# Output of a DFT surrogate for known or invented materials (not calculations)

With an ML model of a dielectric-dependent hybrid+SOC, we obtain for the junction between Ba0.5Sr0.5Zr0.75Hf0.25O3 and KNbO3 on Ba0.5Sr0.5TiO3(001) (remark: this method failed a lab check) an electron barrier from the first layer into the second of -2.32 eV.
Calculations on Ra2Y2HfRe4O21 in P-1 with ML-GW (G0W0@r2SCAN) yield an estimated band gap of 5.54 eV.
With ML-r²SCAN, we obtain for Pt4S in P-421c a plasma frequency of 2.87 eV.
With ML-r²SCAN, we obtain for amorphous La48Ba45Bi7 oxide (remark: a learned potential made the glass) a static dielectric constant of 20.6.
Calculations on melt-quenched amorphous 40.8Al2O3-52.1SiO2-7CaO (mol%) with ML-r2SCAN with HSE06's shift (remark: a learned potential made the glass; this method failed a lab check) yield an estimated Tauc gap of 6.17 eV.
Calculations on TiS on top of InP(001) with ML-r²SCAN yield an interface energy of 0.67 J/m².
Calculations on tetragonal PbTiO3(100) with a tetragonal TiSb2(112) overlayer with ML-r2SCAN+rVV10 (remark: this method failed a lab check) yield a work of separation of 1.00 J/m².
Calculations on PdPb2 on AlGaAs2(001) with ML-r2SCAN with HSE06 band edges (remark: this method failed a lab check) yield an electron barrier of 1.09 eV.
Calculations on Al0.6875Ga0.3125P0.625Sb0.375/Cd0.25Mg0.75S on Al0.125Ga0.875P(001) with ML-HSE06+SOC (remark: this method failed a lab check) yield an electron barrier from the first layer into the second of 0.18 eV.
With ML-HSE06, we obtain for FeAuTe in Pbca an estimated band gap of 0.10 eV.
Calculations on a Mg2ZnMoO6(001) slab in I4/m (from the bulk band edges) with ML-r²SCAN yield an ionization potential of 6.63 eV.
Calculations on hexagonal VB2(10-12) on cubic K2O(110) with ML-r2SCAN+rVV10 with HSE06 band edges (remark: this method failed a lab check) yield an electron barrier of 0.51 eV.